# A fitted model's guesses (not calculations)

compound & symmetry & method & onset of direct absorption at 10 per μm [eV] \\
\hline
BeRh$_7$S$_{42}$Cl$_{23}$ & C2/c & ML-r2SCAN shifted to the HSE06 gap+SOC & 2.82 \\
KTlMgF6 & P312 & ML-r2SCAN+rVV10 shifted to the HSE06 gap & 6.17 \\
Cs2GeI4 & I4/mmm & ML-r2SCAN+rVV10 shifted to the HSE06 gap & 2.06 \\
W(AsO$_3$)(AsO$_4$) & P$\bar{3}$ & ML-r2SCAN+U shifted to the HSE06 gap & 4.08 \\